These calculated values have been blurred a little, so none is exact

formula; system; method; remark; binding energy for Sc_{Hf}[0] + F_{i}[0] -> (Sc_{Hf}–F_{i})[0] (energy cost of separating the pair) [eV]
monoclinic hafnia; pair made of a Sc-for-Hf substitution and F at an interstitial site (Sc_{Hf}–F_{i}); approximate HSE06 hybrid DFT; "Sc_Hf–F_i(0) can rearrange into a lower defect; the host may rearrange around Sc_Hf–F_i(0); Sc_Hf–F_i can rearrange into a lower defect; the host may rearrange around F_i(0); F_i can rearrange into a lower defect"; 1.01